{"compound": "PrGa₁₀Si₂Sn₂Rh₁₂", "space_group": "C2, no. 5", "method": "ML-DFT-r2SCAN", "ratio of absorption cross-section to particle volume for a small sphere suspended in water at wavelengths of 700 to 1350 nm [μm²/μm³]": 5.03}
{"compound": "Ce₂Sc₅TaGa₃Ge₄", "space_group": "P6̄2m, no. 189", "method": "ML-DFT-r2SCAN", "crystal density [g/cm³]": 6.29}
{"compound": "Sr3Al4Ga8Cu3", "space_group": "Cmmm", "method": "ML-DFT-r2SCAN", "elastic modulus [GPa]": 98}
{"compound": "Tl(0001) on Ta-ended Ta2N(10−11) (ε-Fe2N structure)", "method": "ML-r²SCAN+rVV10", "remark": "this method failed a lab check", "equilibrium wetting angle θ_eq [°]": 0}
{"compound": "Sr2HfAl2Zn3Co4Pt2", "space_group": "P4/mmm", "method": "ML-DFT-r2SCAN", "solar absorptivity of the opaque material [%]": 45.4}
{"compound": "GdMgZn", "space_group": "Pnma", "method": "ML-DFT-r2SCAN", "longitudinal sound velocity [km s⁻¹]": 3.86}
{"compound": "indium yttrium nitride In₂Y₄N₃", "space_group": "R3̄m, no. 166", "method": "ML-DFT-r2SCAN", "atomic volume [Å^3/atom]": 19.0}
{"compound": "mercury zinc phosphide HgZn₂P₂", "space_group": "I4/mmm, no. 139", "method": "ML-r²SCAN + spin-orbit coupling", "spin-splitting energy ΔE (VB) [meV]": 0.00}
{"compound": "La3Ni4Ga7", "space_group": "C2/m", "method": "ML-DFT-r2SCAN", "smallest principal Drude plasma energy ħω_p [eV]": 2.32}
{"compound": "Al₃SbO₆", "space_group": "R3, no. 146", "method": "ML-r²SCAN+U", "hole effective mass m_h* in the (001) plane [m₀]": 2.07}
{"compound": "Ba4SrO5", "space_group": "I4/m", "system": "N on O's site", "method": "ML-DFT-HSE06", "remark": "further charges may be stable", "(0/-) acceptor level below the conduction band [eV]": 1.27}
{"compound": "cubic Ir(110) on a C15 YNi₂(111) substrate", "method": "ML-r²SCAN+rVV10", "contact potential difference Φ(Ir) − Φ(YNi₂) [eV]": 1.57}
{"compound": "Mg-Pd-In compound Mg₂PdIn", "space_group": "P4/mmm, no. 123", "method": "ML-DFT-r2SCAN", "elastic modulus [GPa]": 70}
{"compound": "hexagonal MoS₂(0001)/monoclinic SrSiO₃(111̄) heterojunction", "method": "ML-r²SCAN+rVV10 with HSE06 band edges", "CBO (MoS₂ relative to SrSiO₃) [eV]": -2.66}
{"compound": "scandium zirconium nitride ScZr₃N₂", "space_group": "P3̄m1, no. 164", "method": "ML-DFT-r2SCAN", "interband ε_2 at 1 eV": 22.6}
{"compound": "Ca₁₀MnV₂Fe₃Ir₄", "space_group": "P6₃/mmc, no. 194", "method": "ML-DFT-r2SCAN", "spin polarization at the Fermi level [%]": -5}